## Sr<sub>2</sub>ErS<sub>4</sub> (space group I222)
ML-r2SCAN+rVV10 and r2SCAN results
highest polar LO phonon frequency: 343 cm⁻¹